Machine-learned estimates follow: all values approximate what the named method would give, and none is a calculation or measurement. Some random noise has been added.

[ML-HSE06 hybrid DFT] The association energy (positive means attraction) for neutral defects for Te on Ge's site next to interstitial O in diamond-cubic Ge (Fd-3m) is about 0.8 eV.
The ML-HSE06 hybrid DFT interstitial-to-cluster binding energy for interstitial Mn held at a vacancy with two N on neighbouring lattice sites in diamond cubic Si (Fd-3m) (remark: all defects neutral) is 2.3 eV.
Method: ML-HSE06 hybrid DFT; property: association energy (neutral pair from neutral constituents, positive = bound); structure: the N(Ge)–Ca(Ge) pair in α-germanium; value: about 2.5 eV.
For one W atom in an interstitial position trapped by a vacant site bordered by three Sn in substitutional positions in Si-I (remark: all defects neutral), the interstitial trapping energy expected from ML-HSE06 hybrid DFT is 2.25 eV.
Turning to a Sc(Si)-Y(Si) pair in Si, the ML-HSE06 hybrid DFT binding energy (positive if they attract) (between neutral defects) amounts to 2.77 eV.
When the dopant-decorated vacancy P2V in diamond-cubic Ge (Fd-3m) after capturing a single Al interstitial is treated with ML-HSE06 hybrid DFT, the neutral-interstitial binding energy is 4.6 eV.
We consider a vacancy decorated with two Mg on adjacent substitutional sites in diamond-cubic Ge (Fd-3m) with Fe at an interstitial site attached (remark: all defects neutral), for which the ML-HSE06 hybrid DFT binding energy of the added interstitial is about 2.0 eV.
For reference, the ML-HSE06 hybrid DFT interstitial-to-cluster binding energy for an interstitial Ti atom trapped by a monovacancy with three Mg substituted in its first shell in α-germanium (remark: all defects neutral) is 2.3 eV.
